At the ML-r2SCAN+U level, Sr4NaFe5O15 [Cm, #8] shows an elastic constant C44 of 88.8 GPa. According to ML-r²SCAN, Sr2ZnSi3 [P6_3/mmc, #194] has an elastic constant C44 of 39.5 GPa. At the ML-r²SCAN level, ReCoAg2 [P6_3/mmc, #194] shows an elastic constant C44 of 38.1 GPa. At the ML-r²SCAN level, SnNbPd [P4/nmm, #129] shows an elastic constant C44 of 44.6 GPa. At the ML-r²SCAN level, SrCaCo9Si8Au9 [Pmn2_1, #31] shows an elastic constant C44 of 52.5 GPa. According to ML-r²SCAN, Hf3CoGa2 [P4/mmm] has an elastic constant C44 of 79.8 GPa. At the ML-r²SCAN level, CuNi2 [Cmcm, #63] shows an elastic constant C44 of 99.0 GPa. According to ML-r²SCAN, Y2Al3Si4 [Cmce, #64] has an elastic constant C44 of 51.6 GPa.